Sc8SnSb3Se4 [R-3m]
functional: ML-DFT (r2SCAN)
interband contribution to ε$_{2}$ at 0.75 eV: 5.9

Sr$_{3}$Ta$_{4}$O$_{12}$ [Im-3, No. 204]
functional: ML-DFT (r2SCAN)
interband contribution to ε$_{2}$ at 0.75 eV: 0.476